Crystal; Theory; Contact potential [eV]
YSe(100)/Ti₂AlN(0001) interface; ML-r2SCAN+rVV10; -2.20